orthorhombic Li2BaTiO4 in Pmn2_1 by ML-DFT (r2SCAN) -> K0 68 GPa